ML-r2SCAN predicts that the B₉Ba₂C₄₅Sr₄ (101) surface [Pnn2] has a surface energy per unit area of 1.4 J m-2. ML-r2SCAN+rVV10 predicts that the (0001) surface of PdSb [P63/mmc] has a surface energy per unit area of 1.2 J m-2. ML-r2SCAN predicts that the (13-1) surface of Mg15HgCd8Te8S16 [P1] has a surface energy per unit area of 0.4 J m-2. ML-r2SCAN+rVV10 gives the AsO₃Sc (11-20) surface [R3m] a surface energy per unit area of 1.1 J m-2. ML-r2SCAN gives the (114) surface of K2MgF4 [I41/amd] a surface energy per unit area of 0.5 J m-2. ML-r2SCAN predicts that the Ga₂Ru (101) surface [P4/mmm] has a surface energy per unit area of 1.5 J m-2. ML-r2SCAN predicts that the (001) surface of K4SiAgTe4Se4 [C2/m] has a surface energy per unit area of 0.2 J m-2. ML-r2SCAN predicts that the Os₂Th₅ (11-1) surface [C2/c] has a surface energy per unit area of 1.2 J m-2. ML-r2SCAN predicts that the MgPd₂Y₂ (111) surface [C2/c] has a surface energy per unit area of 1.1 J m-2. ML-r2SCAN+rVV10 gives the HfNi₂Y (113) surface [P4/mmm] a surface energy per unit area of 1.8 J m-2. ML-r2SCAN gives the C₂CrRh₃ (21-2) surface [Pc] a surface energy per unit area of 2.1 J m-2. ML-r2SCAN+rVV10 gives the Ba₂InS₅Sb (101) surface [Pnma] a surface energy per unit area of 0.5 J m-2.